crystal & symmetry & system & method & result \\
\hline
La2Bi8Sn & P4/mmm, tetragonal & - & ML-r²SCAN & absorption of a small sphere in water (400 to 700 nm) 13.0 μm²/μm³ \\
B16H22Br2N2 & P-1 & - & ML-r2SCAN+SOC & conduction spin splitting coefficient α 0.0000 eV Å \\
SrHI & P4/nmm, tetragonal & at 300 kelvin & ML-r2SCAN+rVV10 & frequency below which heat is carried (90%) 98 cm-1 \\
cubic BaSnO3(100) on top of monoclinic Ga2S3(010) & - & - & ML-r2SCAN+rVV10 & interface dipole -1.13 eV \\
TiAs2O6 & Cm & - & ML-HSE & electronic polarisability 13.4 Å³ per formula unit \\
Cr2SnV3(AgO4)6 & P1, triclinic & - & ML-r2SCAN+U & elastic constant (C33) 85 GPa \\
Ba2ScInS5 & Cmc2_1, orthorhombic & - & ML-r2SCAN+rVV10 and r2SCAN & electron polaron mass 0.77 m_e \\
Ag(NH3)2NH2 & C222_1, orthorhombic & - & ML-r2SCAN+rVV10 & hole mass (along c) 0.94 m_e \\